Approximate values from a learned model for possibly hypothetical materials (not calculations).

We ran ML-r2SCAN on Al$_{3}$Ag$_{7}$Lu$_{2}$ [P2/m] and found that its interband ε2 (1.25 eV) is 20.0.
When CeMgTi$_{2}$N [P4/mmm] is calculated with ML-r2SCAN, the Poisson ratio is 0.237.